| Compound | Method | Interface energy [J/m²] |
|---|---|---|
| indium arsenide (001)/niobium-tin interface | ML-DFT-r2SCAN | 0.37 |